Surrogate-model predictions

* rutile IrO<sub>2</sub>(100)/cubic K<sub>2</sub>O(111): surrogate r2SCAN+rVV10 (remark: this method failed a lab check: work of separation) interfacial work of separation 1.08 J/m^2
* hexagonal Zn(0001)/perovskite KMgH<sub>3</sub>(110): surrogate r2SCAN+rVV10 (remark: this method failed a lab check: work of separation) interfacial work of separation 0.67 J/m^2